Predictions of a model fitted to DFT for materials that may not exist

Calculations on monoclinic MnMg2F6 [P21/c, #14] with ML-r²SCAN+U (remark: without LO-TO splitting) yield a top zone-centre optical mode of 531 cm-1. With ML-r2SCAN, we obtain for TiCuGa [Pnma] (remark: without LO-TO splitting) a top zone-centre optical mode of 285 cm-1. Calculations on tetragonal Hf3Ba4Se10 [I4/mmm, #139] with ML-r²SCAN+rVV10 (remark: without LO-TO splitting) yield a top zone-centre optical mode of 249 cm-1. Calculations on rhombohedral Al2Ge4PtAu2Se14 [R-3, #148] with ML-r²SCAN+U (remark: without LO-TO splitting) yield a top zone-centre optical mode of 341 cm-1. With ML-r²SCAN+U, we obtain for monoclinic FeBaF5 [P21/c, #14] (remark: without LO-TO splitting) a top zone-centre optical mode of 577 cm-1. With ML-r²SCANh, we obtain for Mg2HgTe3 [Cc] (remark: without LO-TO splitting) a top zone-centre optical mode of 264 cm-1. Calculations on BeSnAs2 [I-42d] with ML-r²SCAN+rVV10 (remark: without LO-TO splitting) yield a top zone-centre optical mode of 537 cm-1. Calculations on monoclinic Hf2ThO6 [C2/m, #12] with ML-r2SCAN (remark: without LO-TO splitting) yield a top zone-centre optical mode of 723 cm-1. Calculations on triclinic BiYCoSrO6 [P-1, #2] with ML-r2SCAN (remark: without LO-TO splitting) yield a top zone-centre optical mode of 588 cm-1. With ML-r²SCAN+rVV10, we obtain for BiYSe3 [R3c] (remark: without LO-TO splitting) a top zone-centre optical mode of 205 cm-1. Calculations on Y2Er9ScS6O12 [P-1] with ML-r²SCAN+rVV10 (remark: without LO-TO splitting) yield a top zone-centre optical mode of 620 cm-1. Calculations on Tl2CaTe2 [Ibam] with ML-r²SCANh (remark: without LO-TO splitting) yield a top zone-centre optical mode of 180 cm-1. With ML-r²SCAN+rVV10, we obtain for monoclinic TiSc6Y3Se14S2 [P21/m, #11] (remark: without LO-TO splitting) a top zone-centre optical mode of 338 cm-1. With ML-r2SCAN, we obtain for monoclinic Rh6CuNbScS13 [P21/c, #14] (remark: without LO-TO splitting) a top zone-centre optical mode of 412 cm-1. Calculations on rhombohedral Ga4CdZn3Sb4Te4 [R3m, #160] with ML-r²SCAN+rVV10 (remark: without LO-TO splitting) yield a top zone-centre optical mode of 235 cm-1. With ML-r2SCAN, we obtain for orthorhombic Al4CaSrSe8 [Pnma, #62] (remark: without LO-TO splitting) a top zone-centre optical mode of 447 cm-1. With ML-r2SCAN, we obtain for monoclinic PtY2SrO6 [P21/c, #14] (remark: without LO-TO splitting) a top zone-centre optical mode of 650 cm-1. With ML-r2SCAN, we obtain for orthorhombic InAsO4 [Pnma, #62] (remark: without LO-TO splitting) a top zone-centre optical mode of 934 cm-1. With ML-r²SCAN+rVV10, we obtain for triclinic In2HgK2I6 [P-1, #2] (remark: without LO-TO splitting) a top zone-centre optical mode of 170 cm-1. With ML-r2SCAN, we obtain for CaGa2O4 [Cmcm] (remark: without LO-TO splitting) a top zone-centre optical mode of 701 cm-1. With ML-r2SCAN, we obtain for rhombohedral InY3O6 [R-3, #148] (remark: without LO-TO splitting) a top zone-centre optical mode of 613 cm-1. With ML-r²SCAN+U, we obtain for hexagonal Ce3B2O6Cl3 [P63/m, #176] (remark: without LO-TO splitting) a top zone-centre optical mode of 1320 cm-1. Calculations on monoclinic Bi2Hg4As4O11 [C2/c, #15] with ML-r²SCAN+rVV10 (remark: without LO-TO splitting) yield a top zone-centre optical mode of 801 cm-1. Calculations on monoclinic HgMgS2 [C2/c, #15] with ML-r²SCAN+rVV10 (remark: without LO-TO splitting) yield a top zone-centre optical mode of 393 cm-1. With ML-r2SCAN, we obtain for Na2ZnP [Cmcm] (remark: without LO-TO splitting) a top zone-centre optical mode of 336 cm-1. With ML-HSE06, we obtain for RaYAlO4 [Cm] (remark: without LO-TO splitting) a top zone-centre optical mode of 781 cm-1. With ML-r²SCAN+rVV10, we obtain for rhombohedral GaAu3O8 [R-3m, #166] (remark: without LO-TO splitting) a top zone-centre optical mode of 683 cm-1. Calculations on monoclinic Zr3Sr2RaO9 [C2/c, #15] with ML-r²SCANh (remark: without LO-TO splitting) yield a top zone-centre optical mode of 801 cm-1. With ML-r2SCAN, we obtain for RaInIO6 [P312] (remark: without LO-TO splitting) a top zone-centre optical mode of 680 cm-1. Calculations on monoclinic Ga24PtB7N32 [P21, #4] with ML-r2SCAN (remark: without LO-TO splitting) yield a top zone-centre optical mode of 1049 cm-1. Calculations on monoclinic Sn2Cd2AsP3 [C2, #5] with ML-r²SCANh (remark: without LO-TO splitting) yield a top zone-centre optical mode of 340 cm-1. With ML-r2SCAN, we obtain for hexagonal Mo3In3Nb3Lu2O24 [P63mc, #186] (remark: without LO-TO splitting) a top zone-centre optical mode of 995 cm-1.